Machine-learning estimates, not calculations

RuAl (110) (Pm-3m)/RuO<sub>2</sub> (110) (P4<sub>2</sub>/mnm) stack
functional: ML-estimated r2SCAN+rVV10
work of separation: 3.13 J/m^2